Estimated by a model fitted to DFT

I-43m Ca4Al6O13(100) on R-3 Ba2BiSbO6(01-12) by estimated r²SCAN+rVV10 => work of separation 1.1 J/m²
AuCu3-type TmIn3(100)/cubic Mg2Sn(110) junction by estimated r²SCAN+rVV10 (remark: this method failed a lab check: work of separation) => work of separation 1.4 J/m²
orthorhombic Ba2ZnBi2(110)/trigonal MgAl2C2(0001) junction by estimated r²SCAN+rVV10 => work of separation 0.6 J/m²
hexagonal Ru(10-10)/orthorhombic NiGe(001) junction by estimated r²SCAN+rVV10 => work of separation 3.7 J/m²